Task: estimate the ML-r²SCAN result for Ga3Co3Sn3Pd4Pt3 (Pmmn).
Answer: estimated E<sub>g</sub> 0.00 eV

Task: estimate the ML-r²SCAN+rVV10 result for Cd<sub>2</sub>Mg<sub>2</sub>Ca<sub>2</sub>Te<sub>3</sub>Se<sub>3</sub> (#62).
Answer: estimated E<sub>g</sub> 2.01 eV

Task: estimate the ML-r²SCAN+rVV10 result for Tl3PaZr2Se6 (C2/m).
Answer: estimated E<sub>g</sub> 0.00 eV

Q: What does ML-r²SCAN+rVV10 give for Cu<sub>3</sub>TiP<sub>2</sub> (#11)?
A: The estimated E<sub>g</sub> is 0.00 eV.